According to ML-r²SCAN+rVV10 with HSE06 band edges, a film of TiN(001) on Mg2SiO4(100) has an n-type SBH of 2.12 eV. According to ML-r²SCAN+rVV10 with HSE06 band edges, a film of Pd(111) on HfSiO4(101) has an n-type SBH of 4.53 eV.